film of CaTe(100) on SrHfO3(010) by ML-r2SCAN+rVV10 with HSE06 band edges → valence offset (film less substrate) 3.54 eV
R3m GeTe(11-20) on P63/mmc BaAgSb(0001) by ML-r2SCAN+rVV10 with HSE06 band edges → valence offset (film less substrate) -0.77 eV
film of MnF2(110) on rhombohedral Al2O3(01-12), fit 3 by ML-r2SCAN+rVV10 with HSE06 band edges → valence offset (film less substrate) 1.56 eV
film of Sc2S3(001) on K3AuO(110) by ML-r2SCAN+rVV10 with HSE06 band edges → valence offset (film less substrate) -0.44 eV
film of Ta2O5(100) on Sr2Sn(101) by ML-r2SCAN+rVV10 with HSE06 band edges → valence offset (film less substrate) -4.34 eV
film of V2MoO8(010) on GaAs(100) by ML-r2SCAN+rVV10 with HSE06 band edges → valence offset (film less substrate) -1.71 eV
film of BP(100) on DyNiSb(100) by ML-r2SCAN+rVV10 with HSE06 band edges (remark: 4f levels left out) → valence offset (film less substrate) -0.40 eV
film of BiOI(001) on Si2CN4(100) by ML-r2SCAN+rVV10 with HSE06 band edges → valence offset (film less substrate) 0.12 eV
film of SnF3(111) on Ge(110), fit 2 by ML-r2SCAN+rVV10 with HSE06 band edges → valence offset (film less substrate) -2.88 eV
film of LiBr(100) on orthorhombic Y2S3(001) by ML-r2SCAN+rVV10 with HSE06 band edges → valence offset (film less substrate) -1.15 eV
Pnma Sb2S3(100) on Pnma LaYO3(110) by ML-r2SCAN+rVV10 with HSE06 band edges → valence offset (film less substrate) 1.44 eV
film of BeSiN2(100) on SrF2(110), fit 2 by ML-r2SCAN+rVV10 with HSE06 band edges → valence offset (film less substrate) 4.03 eV